Values estimated by a neural network for materials that may not exist.

crystal  space group  case  theory  migration energy [eV]
AuHf3  Pm-3n  Hf vacancy (V_{Hf}) diffusion, path: the easiest  ML-r²SCAN on a learned potential's paths  0.7
Al3PdCe  I4mm  Al vacancy (V_{Al}) diffusion, path: the easiest  ML-r²SCAN on a learned potential's paths  0.5
Y2Te3  Fddd  Y vacancy (V_{Y}) diffusion, ion charge: 3, path: the easiest  ML-r²SCAN+rVV10 on a learned potential's paths  1.3
SnNi2Sr  R-3m  Ni vacancy (V_{Ni}) diffusion, path: the easiest  ML-r²SCAN on a learned potential's paths  1.2
ordered Cd0.5Zn0.5Te  P-4m2  migration of the Te interstitial, path: the easiest  ML-HSE06 on a learned potential's paths  0.2
NbB3  Cmm2  B vacancy (V_{B}) diffusion, path: the easiest  ML-r²SCAN on a learned potential's paths  1.1
NbN  P63/mmc  N migration by the vacancy mechanism, path: the easiest  ML-r²SCAN on a learned potential's paths  3.4
Cu7Li3P4  R3m  Li vacancy (V_{Li}) diffusion, path: the easiest  ML-r²SCAN on a learned potential's paths  0.6